Estimates from a network trained on simulations for real and hypothetical materials (not first-principles results).

formula; theory; valence offset (film less substrate) [eV]
tetragonal Ca4Sb2O (001)/tetragonal SnO2 (100) heterointerface; ML-r²SCAN+rVV10 with HSE06 band edges; 3.53
Imma Zn2SnO4(101) [spinel (111)] on Aea2 Si2CN4(100); ML-r²SCAN+rVV10 with HSE06 band edges; -0.28
R-3m La2GeI2(0001) on Fd-3m Ge(111); ML-r²SCAN+rVV10 with HSE06 band edges; -0.48
apatite Ca5P3O12F (11-20)/hexagonal GaN (0001)A heterointerface; ML-r²SCAN+rVV10 with HSE06 band edges; -1.52
cubic YN (100)/chalcopyrite CuAlTe2 (110) heterointerface; ML-r²SCAN+rVV10 with HSE06 band edges; -0.57
cubic BaF2 (111)/cubic CeO2 (111) heterointerface; ML-r²SCAN+rVV10 with HSE06 band edges; -2.56
P21/m Bi2In4S9(100) on Fd-3m Ge(100); ML-r²SCAN+rVV10 with HSE06 band edges; -2.18
monoclinic AlGa3N4 (010) [wurtzite (11-20)]/trigonal CaI2 (0001) heterointerface; ML-r²SCAN+rVV10 with HSE06 band edges; 0.60
Amm2 BaTiO3(100) on Pm-3m LaAlO3(100), fit 2; ML-r²SCAN+rVV10 with HSE06 band edges; 0.30
cubic CeO2 (111)/cubic PbSe (100) heterointerface; ML-r²SCAN+rVV10 with HSE06 band edges; -2.86
trigonal SiO2 (01-11)/cubic BP (110) heterointerface; ML-r²SCAN+rVV10 with HSE06 band edges; -3.43
P-3m1 HfS2(0001) on P63/mmc WS2(0001); ML-r²SCAN+rVV10 with HSE06 band edges; -1.34